ML-DD-RSH-CAM predicts that a Se(W) center in WSeO (P-6m2, no. 187) (remark: further charges may be stable) has an acceptor ionization energy (0/-1) of 1.09 eV.

ML-hybrid DFT (HSE06) gives a Sb(Ba) center in Ba3Sc6O16 (P-1, no. 2) (remark: further charges may be stable) an acceptor ionization energy (0/-1) of 2.81 eV.